crystal & space group & functional & C44 [GPa] \\
\hline
hexagonal MoMnC (molybdenum manganese carbide) & P6₃/mmc & ML-r2SCAN & 105.1 \\
Nb2Pt3 & I4/mmm & ML-r2SCAN & 125.1 \\